Surrogate-model predictions.

We ran ML-r2SCAN meta-GGA on InScP2 [P-4m2] and found that its hole polaron mass is 0.84 m_e.